{"formula": "SiO₂", "sg": "Cc, no. 9", "case": "point defect F_O", "xc": "ML-HSE06", "remark": "further charges may be stable", "(0/+) donor level above the valence band [eV]": 4.9}
{"formula": "amorphous NbSe (atomic ratio Nb:Se = 12:88)", "xc": "ML-r2SCAN with HSE06's shift", "remark": "a learned potential made the glass; this method failed a lab check", "predicted E_g (Tauc) [eV]": 1.3}
{"formula": "amorphous B54Al21As19P6 oxide", "xc": "ML-r2SCAN with HSE06's shift", "remark": "a learned potential made the glass; this method failed a lab check", "predicted E_g (Tauc) [eV]": 5.8}
{"formula": "Cd2Nb2O7", "sg": "Fd-3m", "xc": "ML-r2SCAN", "remark": "without LO-TO splitting", "highest-frequency Γ mode without LO–TO splitting [cm⁻¹]": 887}
{"formula": "ZnCeLiAs₂(11-20) surface", "sg": "P3m1, no. 156", "xc": "an ML model of the study of adsorption in HSE06 (starting from r2SCAN's structures)", "E_ad of S using HSE06 [eV]": -1.4}
{"formula": "amorphous GeAsSbTe (atomic ratio Ge:As:Sb:Te = 8:11:13:68)", "xc": "ML-r2SCAN+D3", "remark": "a learned potential made the glass", "predicted bandgap energy with band tails omitted [eV]": 0.9}
{"formula": "GaAsP (P content 31.25%)/GaAs heterostructure, strained to AlP (001)", "xc": "ML-HSE06 + SOC", "remark": "this method failed a lab check", "conduction-band offset (GaAs minus GaAs₀.₆₈₇₅P₀.₃₁₂₅) [eV]": -0.1}
{"formula": "PdSSe in bilayer form", "xc": "ML-r2SCAN+rVV10", "remark": "this method failed a lab check", "ideal work of separation [J/m^2]": 0.41}
{"formula": "C₁₄H₁₁N₃Pt", "sg": "C2, no. 5", "xc": "ML-r2SCAN+rVV10", "m_h [m₀]": 5}
{"formula": "Ti3NbZnGe7", "sg": "Imm2", "case": "(001) surface", "xc": "ML-RPBE", "RPBE adsorption energy of CO [eV]": -0.9}
{"formula": "MgY on top of AlP (001)", "xc": "ML-r2SCAN with HSE06 band edges", "remark": "this method failed a lab check", "Schottky barrier to the conduction band [eV]": 0.2}
{"formula": "Nb₂Se₃ on top of Si (110)", "xc": "ML-r2SCAN", "interface energy E_int [J/m^2]": 1.0}
{"formula": "Li3Ag3P2S8", "sg": "P1", "case": "(110) surface", "xc": "ML-r2SCAN+rVV10", "ionisation energy [eV]": 5.7}
{"formula": "amorphous Ga₂₇.₁Bi₈.₂Ge₃.₉O₆₀.₈", "xc": "ML-r2SCAN+rVV10", "remark": "a learned potential made the glass", "material density [g cm⁻³]": 5.9}
{"formula": "In₂Ni₄Sr₃", "sg": "C2/m, no. 12", "xc": "ML-r2SCAN", "modulus of elasticity in shear [GPa]": 22}
{"formula": "LiLaSe₂(1 1 -1) surface", "sg": "P2₁/c, no. 14", "xc": "ML-r2SCAN", "specific surface energy [J/m^2]": 0.5}